A fitted model's guesses for real and hypothetical materials (not first-principles results)

Calculations on a GaP/Ge0.9375Si0.0625 heterostructure on a (001) GaAs substrate with ML-HSE06 + SOC (remark: this method failed a lab check) yield a CBO (Si0.0625Ge0.9375 − GaP) of 0.04 eV. Calculations on an In0.1875Ga0.8125As0.375Sb0.625/Al0.75In0.25Sb heterostructure on a (001) AlSb substrate with ML-HSE06 + SOC (remark: this method failed a lab check) yield a CBO (In0.25Al0.75Sb − In0.1875Ga0.8125As0.375Sb0.625) of 1.01 eV. Calculations on a GaAs/In0.5625Al0.0625Ga0.375P heterostructure on a (001) GaAs substrate with ML-HSE06 + SOC (remark: this method failed a lab check) yield a CBO (In0.5625Al0.0625Ga0.375P − GaAs) of 0.14 eV. Calculations on a ZnSe0.75S0.25/Hg0.375Zn0.625S0.6875Se0.3125 heterostructure on a (001) ZnSe substrate with ML-HSE06 + SOC (remark: this method failed a lab check) yield a CBO (Hg0.375Zn0.625S0.6875Se0.3125 − ZnS0.25Se0.75) of -0.89 eV. With ML-HSE06 + SOC, we obtain for a Ga0.4375In0.5625P/In0.4375Ga0.5625As0.3125Sb0.6875 heterostructure on a (001) InP substrate (remark: this method failed a lab check) a CBO (In0.4375Ga0.5625As0.3125Sb0.6875 − In0.5625Ga0.4375P) of -0.03 eV. With ML-HSE06 + SOC, we obtain for an In0.1875Al0.8125As0.625P0.375/In0.25Ga0.75As0.1875Sb0.8125 heterostructure on a (001) GaAs substrate (remark: this method failed a lab check) a CBO (In0.25Ga0.75As0.1875Sb0.8125 − In0.1875Al0.8125As0.625P0.375) of -0.09 eV. Calculations on GaAs0.9375Sb0.0625/Si0.59375Ge0.3125Sn0.09375 on In0.012Al0.988As(110) with ML-HSE06 + SOC (remark: this method failed a lab check) yield a CBO (Si0.59375Ge0.3125Sn0.09375 − GaAs0.9375Sb0.0625) of -0.11 eV. With ML-HSE06 + SOC, we obtain for a GaSb/In0.25Al0.3125Ga0.4375Sb heterostructure on a (001) GaSb substrate (remark: this method failed a lab check) a CBO (In0.25Al0.3125Ga0.4375Sb − GaSb) of 0.23 eV.